Ga0.4375In0.5625As/Hg0.4375Zn0.5625Se0.8125Te0.1875 heterojunction, coherently strained to (001)-oriented AlP0.3125Sb0.6875 by ML-HSE06 with spin–orbit coupling (remark: this method failed a lab check) -> hole barrier from the first layer into the second layer 0.3 eV
amorphous Sn3S7 by ML-r2SCAN (remark: a learned potential made the glass) -> static dielectric constant 12